Estimates, from a fitted model

# ML-estimated band gap E_g [electron-volts]
V0.46P0.54Zn2BO6 = 3.35
RbMn3P3H8O15 = 5.31
orthorhombic Y3SiSe6I (Pnma) = 2.08
Sr2ErNbO6 = 3.89
Sn2PbGa8S15 = 2.71
AuGaO2 = 1.74
BaZrSe2.48S0.52 = 1.35
Sn1.7Cu0.22S2.78 = 1.02
Cu0.9Cd0.1Hg3S2Cl4 = 1.92
RbHoV4C2O16 = 2.82
Zn11Ga14O32 = 3.92
Nd4Si0.75Ge2.25S12 = 2.66
monoclinic RbIF4 (C2/c) = 3.86
HgAl4Sb4O = 0.78
AlVS2 = 1.16
As0.2N0.8 = 3.92
Zn0.6Se0.7In0.4P0.3 = 1.88
La2CrF9 = 4.83
Sb0.88GaAs0.12 = 0.64
Na2ZnSnGeSe6 = 2.20
C16H22Br6F2N2Sb = 2.19
GdH2N0.8Cl0.2O5 = 4.78
BiOBr0.42I0.58 = 1.83
ClNa5O2 = 3.44